Properties predicted by machine learning for known or invented materials (not simulated directly).

We ran ML-r2SCAN+rVV10 on monolayer PbI2 on Pt(110) and found that its work of separation without relaxation is 1.36 J/m². When monolayer ZrNCl on NbC(100) is calculated with ML-r2SCAN+rVV10 with HSE06 band edges (remark: this method failed a lab check), the n-SBH is 0.06 eV. When a Bi$_3$Ir electrode on a-ZrO$_2$ is calculated with ML-r2SCAN (remark: a learned potential made the glass; this method failed a lab check), the EWF is 4.30 eV. We ran ML-r2SCAN on the Ge–Zr exchange defect in Zr$_7$SiGe (P$\bar{3}$m1, No. 164) (charge: 0) and found that its energy cost of swapping two nearby atoms is 1.41 eV.